Surrogate-model predictions

Compound; Functional; Remark; Work of separation [J m⁻²]
rhombohedral RbTbSe₂ (0001)/tetragonal ThSiO₄ (100); surrogate r2SCAN+rVV10; -; 0.27
Im-3m Fe(110) on C2/c BiVO4(010); surrogate r2SCAN+rVV10; this method failed a lab check: work of separation; 1.84
cubic InSb (110)/cubic Ar (111); surrogate r2SCAN+rVV10; -; 0.11
P-3m1 Ta2C(01-11) on P63mc GaN(0001)A; surrogate r2SCAN+rVV10; this method failed a lab check: work of separation; 3.89